# Surrogate-model predictions for possibly hypothetical materials (not calculations)

When P-43m Cu3NbSe4(110) on I4/mmm Ba2ZnN2(101), fit 3 is calculated with ML-r²SCAN+rVV10 with HSE06 band edges, the valence-band edge of the film above that of the substrate is -0.90 eV.
When PdAlS2 (space group Ibam) is calculated with ML-HSE06, the predicted bandgap is 0.00 eV.
We ran ML-r2SCAN on MgO2 (magnesium dioxide) (space group I41/amd) and found that its E_f is -1.81 eV per atom.
We ran ML-r²SCAN+rVV10 on Pnma Co2Si(001) on Immm K2PtS2(001) (remark: this method failed a lab check) and found that its work of interfacial separation is 0.58 J/m^2.
We ran ML-r²SCAN+rVV10 on hexagonal BN(0001) on YCo5(0001) (remark: this method failed a lab check) and found that its work of interfacial separation is 0.84 J/m^2.
When LaS on GaAs(001) is calculated with ML-r²SCAN with HSE06 band edges (remark: this method failed a lab check), the E_c − E_F at the interface is 0.73 eV.
When Mg31HgTe32 (space group P63/mmc) is calculated with ML-r2SCAN, the direction-averaged coefficient of linear thermal expansion (CLTE) at 300 K is 13.7 ppm/K.
We ran ML-r²SCAN+rVV10 with HSE06 band edges on AuZn(110) on a hexagonal MoTe2(0001) substrate (remark: this method failed a lab check) and found that its E_c − E_F at the interface is 0.39 eV.